Compound; Functional; Remark; Predicted Tauc-plot optical bandgap [eV]
amorphous Hf55Mg45 oxide; ML-r2SCAN with HSE06's shift; "a learned potential made the glass; this method failed a lab check"; 5.58
non-crystalline YON (41.5 at.% Y, 50.9 at.% O and 7.6 at.% N); ML-r2SCAN with HSE06's shift; "a learned potential made the glass; this method failed a lab check"; 3.58
glassy HfO2-ZrO2-Al2O3 (molar ratio 90.3:7.2:2.6); ML-r2SCAN with HSE06's shift; "a learned potential made the glass; this method failed a lab check"; 5.42
glassy Al2O3-GeO2 (molar ratio 34.2:65.8); ML-r2SCAN with HSE06's shift; "a learned potential made the glass; this method failed a lab check"; 4.54
glassy Hf0.62Al0.35Sc0.03O1.65N0.11; ML-r2SCAN with HSE06's shift; "a learned potential made the glass; this method failed a lab check"; 4.82
glassy Se64Si36; ML-r2SCAN with HSE06's shift; "a learned potential made the glass; this method failed a lab check"; 2.59
glassy Al2O3-Y2O3 (43 mol% Y2O3, balance Al2O3); ML-r2SCAN with HSE06's shift; "a learned potential made the glass; this method failed a lab check"; 5.70
glassy SiO2-La2O3-TiO2-Ta2O5 (molar ratio 83.5:7.1:6.6:2.7); ML-r2SCAN with HSE06's shift; "a learned potential made the glass; this method failed a lab check"; 5.04
glassy Nb2O5-PbO (molar ratio 69.5:30.5); ML-r2SCAN with HSE06's shift; "a learned potential made the glass; this method failed a lab check"; 4.00
glassy Zr0.86Al0.08B0.06O0.77N0.77; ML-r2SCAN with HSE06's shift; "a learned potential made the glass; this method failed a lab check"; 3.07
melt-quenched amorphous In42Ta41P17; ML-r2SCAN with HSE06's shift; "a learned potential made the glass; this method failed a lab check"; 1.97
glassy Ta2O5-Al2O3 (molar ratio 56:44); ML-r2SCAN with HSE06's shift; "a learned potential made the glass; this method failed a lab check"; 4.87
glassy SnO2-MgO-Nb2O5 (molar ratio 66.7:24:9.3); ML-r2SCAN with HSE06's shift; "a learned potential made the glass; this method failed a lab check"; 3.38
amorphous Si92B6Ca2 oxide; ML-r2SCAN with HSE06's shift; "a learned potential made the glass; this method failed a lab check"; 7.89
glassy HfO2-BaO-Nb2O5 (molar ratio 54.8:37.6:7.5); ML-r2SCAN with HSE06's shift; "a learned potential made the glass; this method failed a lab check"; 4.87
amorphous Ca50Al50 oxide; ML-r2SCAN with HSE06's shift; "a learned potential made the glass; this method failed a lab check"; 5.19
glassy TeO2-ZnO-SrO-ZrO2 (molar ratio 58:19:14:9); ML-r2SCAN with HSE06's shift; "a learned potential made the glass; this method failed a lab check"; 3.79
amorphous Nb69La19Si12 oxide; ML-r2SCAN with HSE06's shift; "a learned potential made the glass; this method failed a lab check"; 4.35
amorphous Si73Nb14Ti13 oxynitride with 35% N; ML-r2SCAN with HSE06's shift; "a learned potential made the glass; this method failed a lab check"; 3.49
glassy B2O3-SiO2-K2O-Al2O3 (molar ratio 38.2:37.4:17.1:7.3); ML-r2SCAN with HSE06's shift; "a learned potential made the glass; this method failed a lab check"; 6.96
glassy Ga0.62B0.38O0.57N0.62; ML-r2SCAN with HSE06's shift; "a learned potential made the glass; this method failed a lab check"; 3.53
glassy Te39Sn24Ti20Si17; ML-r2SCAN with HSE06's shift; "a learned potential made the glass; this method failed a lab check"; 0.97
glassy Ge50Se33As17; ML-r2SCAN with HSE06's shift; "a learned potential made the glass; this method failed a lab check"; 0.61
glassy Se64As29Al7; ML-r2SCAN with HSE06's shift; "a learned potential made the glass; this method failed a lab check"; 1.60